{"formula": "K3AlO3", "sg": "P21/c", "xc": "ML-r2SCAN meta-GGA", "stiffness coefficient c33 [GPa]": 72}
{"formula": "Ba₂Pt₃Ag₆", "sg": "No. 189", "xc": "ML-r2SCAN meta-GGA", "imaginary dielectric function ε2 (interband only) at 5 eV": 4.36}